Surrogate-model predictions for known or invented materials.

Crystal; Theory; Remark; Static dielectric constant
amorphous Sn39Al31Ni22Zn8 oxide; ML-r2SCAN; a learned potential made the glass; 12.5
glassy Nb10Ge29Si30Se31; ML-r2SCAN; a learned potential made the glass; 15.8